Machine-learning estimates, not calculations

Within ML-predicted r2SCAN+rVV10, LaBO3(100) [Pnma] covered by Pd(111) [Fm-3m] (remark: this method failed a lab check: work of separation) is found to have an interface separation energy of 1.19 J/m². Cu3PSe4(010) [Pmn21] covered by AgCu2PS4(010) [Pmn21] was studied in ML-predicted r2SCAN+rVV10, where its interface separation energy equals 0.76 J/m². Within ML-predicted r2SCAN+rVV10, Ibam Ti6Ge5(110) on Pm-3m NdCd(111) is found to have an interface separation energy of 2.56 J/m². Within ML-predicted r2SCAN+rVV10, ScPd3(100) [Pm-3m] covered by TiAl3(001) [I4/mmm] is found to have an interface separation energy of 5.18 J/m². Within ML-predicted r2SCAN+rVV10, ScSi(010) [Cmcm] covered by YZn(110) [Pm-3m] is found to have an interface separation energy of 2.03 J/m². I4/mmm Mn2Au(103) on Fm-3m Ca(110) was studied in ML-predicted r2SCAN+rVV10, where its interface separation energy equals 1.82 J/m². HfW2(111) [Fd-3m] covered by Sn(110) [I41/amd] was studied in ML-predicted r2SCAN+rVV10, where its interface separation energy equals 3.51 J/m². Pm-3m LaPb3(111) on R-3 CaSnF6(01-12) was studied in ML-predicted r2SCAN+rVV10 (remark: this method failed a lab check: work of separation), where its interface separation energy equals 0.59 J/m². Within ML-predicted r2SCAN+rVV10, GdScO3(110) [Pnma] covered by Si2N2O(100) [Cmc21] is found to have an interface separation energy of 2.9 J/m². GaN(10-10) [P63mc] covered by HfSiS(001) [P4/nmm] was studied in ML-predicted r2SCAN+rVV10 (remark: this method failed a lab check: work of separation), where its interface separation energy equals 0.5 J/m². Within ML-predicted r2SCAN+rVV10, KLaS2(0001) [R-3m] covered by Li(110) [Im-3m] (remark: this method failed a lab check: work of separation) is found to have an interface separation energy of 0.51 J/m². CuGaSe2(101) [I-42d] covered by Rh2P(111) [Fm-3m] was studied in ML-predicted r2SCAN+rVV10 (remark: this method failed a lab check: work of separation), where its interface separation energy equals 1.29 J/m². NbAs2(20-1) [C2/m] covered by TaB2(10-11) [P6/mmm] was studied in ML-predicted r2SCAN+rVV10, where its interface separation energy equals 1.9 J/m². the ReB2(10−10)–Cu(111) interface was studied in ML-predicted r2SCAN+rVV10 (remark: this method has passed no lab check, and failed one on pairs that react), where its work of interfacial separation per unit area equals 3.94 J/m². Within ML-predicted r2SCAN+rVV10, the GaPO4(01−12)–Ca(111) interface (remark: this method failed a lab check: a work of adhesion's change between two substrates) is found to have a work of interfacial separation per unit area of 2.49 J/m². Within ML-predicted r2SCAN+rVV10, GeTe(110) [Fm-3m] covered by RbLuSe2(10-14) [R-3m] is found to have an interface separation energy of 0.47 J/m².